Machine-learning estimates, not calculations

{"compound": "I4/m Ti5Se4(100) on P21/m Nb2Se3(10-1)", "method": "ML-predicted r²SCAN+rVV10", "work of interfacial separation [J/m^2]": 0.78}
{"compound": "cubic ZrIr3(100) covered by cubic Laves phase YPt2(111)", "method": "ML-predicted r²SCAN+rVV10", "work of interfacial separation [J/m^2]": 4.7}